Predictions of a model fitted to DFT.

## amorphous Nb42Si29Ge20Ti9 oxide
ML-r2SCAN+rVV10 results
remark: a learned potential made the glass
density (d): 3.5 g/cm^3

## a-S0.55Te0.3Ge0.15
ML-r2SCAN+rVV10 results
remark: a learned potential made the glass
density (d): 3.7 g/cm^3

## a-Te0.48Ge0.32Se0.2
ML-r2SCAN+rVV10 results
remark: a learned potential made the glass
density (d): 5.1 g/cm^3

## a-In0.35Al0.34Si0.31O1.65
ML-r2SCAN+rVV10 results
remark: a learned potential made the glass
density (d): 4.2 g/cm^3